Compound; Symmetry; Theory; Result
Zr₂SnO₆; C2/c; ML-r2SCAN shifted to the HSE06 gap; predicted onset above band gap 0.257 eV
BaYSn2Mg2; P-3m1; ML-r2SCAN+rVV10; resistivity times mean free path along worst axis 77 ×10⁻¹⁶ Ω m²
Sr3Mg3GeP2O13; P-1; ML-DFT-r2SCAN; widest phonon gap 207 cm-1
GaCu₃S₄; I4̄2m; ML-r2SCAN+rVV10; highest plasma frequency 3.71 eV
Sn₂Cu₄Hf₃; P6̄2m; ML-DFT-r2SCAN; longitudinal sound speed 4.44 km/s
Y2IrIn8; P4/mmm; ML-DFT-r2SCAN; width of hyperbolic range 0.000 eV
Li₃InAs₂O₈; C2/m; ML-DFT-r2SCAN; total infrared intensity 7661 km/mol
V₂CeP₂; I4/mmm; ML-DFT-r2SCAN; reflectance (450 nm) 45.8 %